Within ML-HSE, tetragonal Ba2Sr2Al6WO16 (I-4, No. 82) is found to have an electronic contribution to the dielectric constant of 2.7.
an AlGaAs (Al fraction 0.375)/InGaAs (In fraction 0.8125) heterostructure on GaAs(001) was studied in ML-HSE06+SOC (remark: this method failed a lab check), where its valence-band edge of the first layer above that of the second layer equals -0.5 eV.
Within an ML model of the study of adsorption in HSE06+D4 (starting from r²SCAN's structures), the (221) surface of BaNi5Ga3 (P4/mbm) is found to have a ΔE_N* (HSE06+D4) of -0.6 eV.
Within ML-r²SCAN, cubic ScTiCuZn (F-43m, No. 216) is found to have an estimated VBM–CBM gap of 0.0 eV.
Within ML-r²SCAN+rVV10, Ba2ScPaS6 (P21/c) is found to have a hole mass of 1.7 m_e.
Within ML-r²SCAN, cubic Mn9GaCu3Ru3 (Pm-3m, No. 221) (remark: without LO-TO splitting) is found to have a highest Γ-point phonon frequency of 277 cm-1.
the RhSi (110) (P213)/BaHI (001) (P4/nmm) interface was studied in ML-r²SCAN+rVV10 with HSE06 band edges (remark: this method failed a lab check), where its n-type Schottky barrier equals 1.9 eV.
a LiF (100) (Fm-3m)/Ho2O2Se (01-11) (P-3m1) junction was studied in ML-r²SCAN+rVV10 with HSE06 band edges (remark: 4f levels left out), where its valence-band edge of the film above that of the substrate equals -5.2 eV.
V3Ge (111) (Pm-3n)/CaF2 (110) (Fm-3m) was studied in ML-r²SCAN+rVV10 (remark: this method failed a lab check), where its work of separation W_sep equals 1.2 J/m^2.
Re(0001) on HfO2(001) (tetragonal zirconia structure) was studied in ML-r²SCAN+rVV10 with HSE06 band edges, where its n-type Schottky barrier equals 2.0 eV.
The (10-17) surface of Sc3AlPd9Au11 (R3m) was studied in ML-RPBE, where its RPBE adsorption energy of OH equals -0.8 eV.
Within ML-r²SCAN, hexagonal Ti6AlSn (P-6m2, No. 187) is found to have a free-carrier plasma frequency of 2.0 eV.
Al0.1875Ga0.8125As/GaP on GaP(001) was studied in ML-HSE06+SOC (remark: this method failed a lab check), where its valence-band edge of the first layer above that of the second layer equals 0.6 eV.
Within ML-r²SCAN+rVV10, CoAl (110) in contact with TiC (001) (rock salt structure) (remark: this method failed a lab check) is found to have a work of separation W_sep of 2.8 J/m^2.
Within ML-HSE06+SOC, In0.375Al0.625P/In0.4375Ga0.5625As0.6875Sb0.3125 on AlAs(110) (remark: this method failed a lab check) is found to have a valence-band edge of the first layer above that of the second layer of -1.5 eV.
an InAsP (P fraction 0.6875)/Cd0.9375Mg0.0625S0.9375Se0.0625 heterostructure on InP(001) was studied in ML-HSE06+SOC (remark: this method failed a lab check), where its valence-band edge of the first layer above that of the second layer equals 1.1 eV.
P6/mmm ThIr5(0001) on R-3c Ga2O3(01-12) was studied in ML-r²SCAN+rVV10 (remark: this method failed a lab check), where its work of separation W_sep equals 2.4 J/m^2.
orthorhombic Ga4GeTe3P4 (Ama2, No. 40) was studied in ML-r²SCAN+D4, where its bulk modulus equals 48 GPa.
A (100)-oriented surface of orthorhombic SrRhPb (Pnma, No. 62) was studied in ML-r²SCAN, where its energy of adsorption of H2O (r²SCAN meta-GGA) equals -0.8 eV.
tetragonal Zr5B2Se (I4/mcm, No. 140) was studied in ML-r²SCAN, where its estimated VBM–CBM gap equals 0.0 eV.
Within ML-r²SCAN, monoclinic MnGa2Np2S6 (C2/m, No. 12) (300 K) is found to have a lattice thermal conductivity κ_pure of isotopically pure material of 1.1 W/m-K.
Within ML-r²SCAN+rVV10, Im-3m Na(111) on Fddd TiGe2(010) (remark: this method failed a lab check) is found to have a work of separation W_sep of 1.2 J/m^2.
Within ML-r²SCAN, the interface between ScB2 and InAlP2 (110) is found to have an interface energy E_int of 0.9 J/m^2.
Within ML-r²SCAN, orthorhombic NaY(BH4)4 (Amm2, No. 38) is found to have an estimated VBM–CBM gap of 6.0 eV.
Within ML-r²SCAN+U, orthorhombic V8N15La (Pmm2, No. 25) is found to have an estimated VBM–CBM gap of 0.0 eV.
Within ML-r²SCAN+rVV10, quasi-harmonic to first order, monoclinic Al10Ga5As12P3 (P21, No. 4) is found to have an average linear CTE at 300 K (r2SCAN) of 5 10⁻⁶/K.
Within ML-r²SCAN+rVV10 on a learned potential's paths, vacancy-mediated Mn self-diffusion in tetragonal MnO (P4/nmm, No. 129) (ion charge: 2, path: the easiest) is found to have a migration energy barrier of 0.7 eV.
Within ML-r²SCAN with HSE06 band edges, the O self-interstitial in orthorhombic Ca2ZrO4 (Pnma, No. 62) (remark: further charges may be stable) is found to have a (+1/0) charge transition level above the VBM of 0.8 eV.
A (40-3)-oriented surface of monoclinic NiSi2B29As31 (Cm, No. 8) was studied in ML-r²SCAN, where its specific surface energy equals 1.3 J/m^2.
Ta5MnRu4 (P4/mmm) was studied in ML-r²SCAN, where its E_form equals -0.3 eV/atom.
orthorhombic V3Ru4Ge (Pmma, No. 51) was studied in ML-r²SCAN, where its free-carrier plasma frequency equals 2.8 eV.
Within ML-r²SCAN, a (10-4)-oriented surface of triclinic Ba2LaYZnO6 (P-1, No. 2) (from the bulk band edges) is found to have a VBM depth below vacuum of 4.6 eV.